{"compound": "BiAsF8", "space_group": "P21/m", "method": "ML-r²SCAN+rVV10", "glass limit of κ_lat [W/m·K]": 0.609}
{"compound": "Y15FeNi2PtN19", "space_group": "Cmc21", "method": "ML-r2SCAN", "glass limit of κ_lat [W/m·K]": 1.37}
{"compound": "BaIn2SnO6", "space_group": "R-3", "method": "ML-r2SCAN", "glass limit of κ_lat [W/m·K]": 0.88}
{"compound": "KGaSi2O6", "space_group": "C2/c", "method": "ML-r2SCAN", "glass limit of κ_lat [W/m·K]": 1.83}
{"compound": "Sr2CrCdO6", "space_group": "Fm-3m", "method": "ML-r²SCAN+U", "glass limit of κ_lat [W/m·K]": 1.21}
{"compound": "BaPbSeIF", "space_group": "P4/nmm", "method": "ML-r2SCAN", "glass limit of κ_lat [W/m·K]": 0.348}
{"compound": "Y2AlCu2", "space_group": "Cmmm", "method": "ML-r2SCAN", "remark": "probably metallic, and in good metals electrons carry most of the heat", "glass limit of κ_lat [W/m·K]": 0.692}
{"compound": "CaMnCoHgAs4", "space_group": "R3m", "method": "ML-r2SCAN", "remark": "probably metallic, and in good metals electrons carry most of the heat", "glass limit of κ_lat [W/m·K]": 0.474}
{"compound": "Nb12PtAl3", "space_group": "Cm", "method": "ML-r2SCAN", "remark": "probably metallic, and in good metals electrons carry most of the heat", "glass limit of κ_lat [W/m·K]": 0.94}
{"compound": "Ti5Sc2Rh", "space_group": "I4/mmm", "method": "ML-r2SCAN", "remark": "probably metallic, and in good metals electrons carry most of the heat", "glass limit of κ_lat [W/m·K]": 0.94}
{"compound": "ZnNbO3F", "space_group": "P-1", "method": "ML-r2SCAN", "glass limit of κ_lat [W/m·K]": 1.11}
{"compound": "AlP3", "space_group": "R-3m", "method": "ML-r2SCAN", "remark": "probably metallic, and in good metals electrons carry most of the heat", "glass limit of κ_lat [W/m·K]": 1.18}